Estimates, from a fitted model

Columns: ML-estimated C13 [GPa]; ML-estimated Debye temperature [kelvin]; ML-estimated atomic volume [Å³/atom]; ML-estimated highest phonon frequency [cm^-1]; ML-estimated melting point [K]
Sn0.99Ge0.01 36.6 202 28.9 152 490
Cs2Fe2B2O7 (P321) 30.9 293 16.36 1317 1200
GeB2O4 32.8 599 9.81 1226 1000
CeTa21Ir3 135 259 18.11 243 2600
Mg0.87Mn0.13O2H2 14.7 564 8.18 3927 920
LaTaCuSi3 72 404 17.72 433 1800
Mg0.99Mn0.01O2H2 8.3 576 8.19 4014 1000
MgBrF (P4/nmm) 19.4 312 18.61 461 1100
Cu0.1Co0.9F2 83 409 11.59 546 1300
Yb7InFe4Ge12 (P4/m) 41.0 270 18.82 274 1300
Mg0.05Hf0.95 67 241 22.4 165 2200
SrH2O2 10.4 337 11.96 3942 1000
cobalt oxyfluoride 62 428 10.49 690 1200
ScTlW2O9 65 308 13.18 938 1300
CaRhIn5 43.1 233 22.9 199 1200
Y1.78Sr0.22CuTe4 29.8 193 29.0 193 1400
magnesium chloride fluoride (P4/nmm) 29.2 432 16.07 480 1100
Be2MnO4 124 815 8.47 885 1800
Sr(HS)2 12.1 236 20.2 3087 810
tellurium disulfide 16.1 177 26.2 376 570
TlInFeCu3S6 56 253 20.6 358 1000